Rough figures, taken from calculations and perturbed at random.

Method: approximate r2SCAN meta-GGA; property: solute segregation energy at the strongest trapping site; structure: Te in Ta at 600 K; value: about -0.66 eV.
The approximate r2SCAN meta-GGA functional places the band offset shift (InAs − GaSb) for Al_Ga at the InAs/GaSb(001) interface (1.33×10¹⁴ per cm²) at -0.01 eV.
Approximate HSE06 hybrid DFT binding energy E_b (neutral defects, > 0 is attractive) for the complex formed by magnesium incorporated on the gallium sublattice and magnesium incorporated on the gallium sublattice in zincblende GaAs (F-43m, cubic): -0.56 eV.
Going by approximate r2SCAN meta-GGA, the mean segregation energy ΔE_seg per point defect for a Σ13(320) grain boundary in Rh with B in hole 1 should be -1.2 eV.
Evaluating the E_c(CdZnTe2) - E_c(InGaO3) for CdZnTe2(100) (P-4m2) [zincblende (110)]/InGaO3(10-12) (P63/mmc) with approximate r²SCAN+rVV10 with HSE06 band edges gives about 1.09 eV.
In the case of Sn for Si in plane 3 (site 1, with 2 Ge and 2 Si as neighbours) at a contact of amorphous Ti0.50(Si,Ge)0.50 on Si0.5Ge0.5, sample 15, the change in n-type Schottky barrier height from approximate r²SCAN (VASP, relaxed, force limit: 0.01, spin orbit: False) is -0.03 eV.
In this work, the work of separation per unit area for CuI(11-20) (P63mc) on a SrO2(001) (I4/mmm) substrate at the approximate r²SCAN+rVV10 level is 0.8 J m⁻².
In this work, the binding energy E_b (E_F at the VBM, > 0 is attractive) for Al on Zn's site next to Hf on In's site in InGaZnO4 (P2/m, an ordered alloy) at the approximate HSE06 hybrid DFT level is about -0.1 eV.
The approximate r²SCAN+rVV10 with HSE06 band edges functional places the n-type SBH for single-layer TiS3 in contact with CoSi2(111) (remark: this method failed a lab check: a barrier's change between two contacts, against spectra) at -0.11 eV.
The approximate PBE0 functional places the binding energy E_b (C(O)^{+3} + In(Hf)^{-1} ⇌ (C(O)–In(Hf))^{+2}, > 0 is attractive) for the complex formed by indium incorporated on the hafnium sublattice and carbon incorporated on the oxygen sublattice in monoclinic HfO2 (remark: the host may rearrange around C_O–In_Hf(+2)) at 1.17 eV.
With approximate r2SCAN meta-GGA, the binding energy E_b (Si(Al)^{+1} + V(Al)^{-2} ⇌ (Si(Al)–V(Al))^{-1}, > 0 is attractive) for the complex formed by an aluminum vacancy and silicon incorporated on the aluminum sublattice in alpha-Al2O3 (R-3c, rhombohedral) (remark: Si_Al–v_Al can rearrange into a lower defect; v_Al can rearrange into a lower defect) is about 1.74 eV.
Approximate HSE06 hybrid DFT predicts the binding energy E_b (E_F at midgap, > 0 is attractive) for the complex formed by a carbon vacancy and magnesium incorporated on the silicon sublattice in 4H-SiC (P63mc, hexagonal) to be 3.45 eV.
Modelling substitutional Al on Ge or Si sites at the Ge/Si0.25Ge0.75(001) interface (1.59×10¹⁴ per cm²) (remark: the alloy is an ordered stand-in) with approximate r2SCAN meta-GGA, one finds that the relative energy (Ge site in the 2nd atomic layer of Si0.25Ge0.75 vs. main interface site) is about 0.05 eV.
Next is a Pd3Sn(100) (Pm-3m)/Ta3N5(001) (Cmcm) Schottky contact (remark: this method failed a lab check: a barrier's change between two metals on one substrate), where approximate r²SCAN+rVV10 with HSE06 band edges puts the p-type SBH at 1.5 eV.
In this work, the migration energy (E_m) parallel to [0 0 1] for Pt migration by the interstitial mechanism in GeO2 (P42/mnm, rutile, charge +2) at the approximate HSE06 hybrid DFT level is 1.40 eV.
What does approximate r2SCAN meta-GGA give for the mean segregation energy ΔE_seg per point defect of a Σ5(210) grain boundary in Rh with C in hole 1? -0.6 eV.
For the substitutional dopant energy in the sixth silicon atomic layer from the interface, referenced to the primary interface site for an interfacial Sb_Ge or Sb_Si defect in the Ge/Si(001) heterostructure (1.69×10¹⁴ per cm²), the approximate r2SCAN meta-GGA value is -0.11 eV.
The metastable (+1/0) thermodynamic transition level above the valence band edge for chlorine incorporated on the oxygen sublattice in Cu2O (Pn-3m, cubic), according to approximate HSE06 hybrid DFT, is 1.21 eV.
